Values estimated by a neural network for real and hypothetical materials (not first-principles results).

ML-DFT-r2SCAN run on Tb2NBr3 in C2/m finished: stiffness coefficient c13 = 14 GPa
ML-DFT-r2SCAN run on ScPdPt2 in P4/mmm finished: stiffness coefficient c13 = 160 GPa
ML-r2SCAN+rVV10 run on C4H14F5N2Cs in Ibam finished: stiffness coefficient c13 = 16 GPa
ML-DFT-r2SCAN run on CaSeO3 in P21 finished: stiffness coefficient c13 = 25 GPa
ML-DFT-r2SCAN run on Ca2ZnPtO6 in P21/c finished: stiffness coefficient c13 = 110 GPa
ML-DFT-r2SCAN run on NiCN2 in P63/mmc finished: stiffness coefficient c13 = 86 GPa
ML-DFT-r2SCAN run on Ta4TcRh in P4/mmm finished: stiffness coefficient c13 = 178 GPa
ML-DFT-r2SCAN run on LiLa3Ag4Sb3F5 in P4/nmm finished: stiffness coefficient c13 = 57 GPa
ML-DFT-r2SCAN run on LaFe5Co2Si2Ru in Pmm2 finished: stiffness coefficient c13 = 97 GPa
ML-DFT-r2SCAN run on BaRu2Ge2 in I4/mmm finished: stiffness coefficient c13 = 43 GPa
ML-r2SCAN+rVV10 and r2SCAN run on SO3 in Ama2 finished: stiffness coefficient c13 = 8 GPa
ML-DFT-r2SCAN run on Sr4InSi3 in Pmm2 finished: stiffness coefficient c13 = 20 GPa
ML-r2SCAN+rVV10 run on Sr2ThS6 in P42/nmc finished: stiffness coefficient c13 = 32 GPa
ML-DFT-r2SCAN run on NiSr5Mg4 in P4/mmm finished: stiffness coefficient c13 = 18 GPa
ML-DFT-r2SCAN run on CaLaAl7Ga3Co7 in P-4 finished: stiffness coefficient c13 = 59 GPa
ML-DFT-r2SCAN run on KCu2PSe4 in P3121 finished: stiffness coefficient c13 = 27 GPa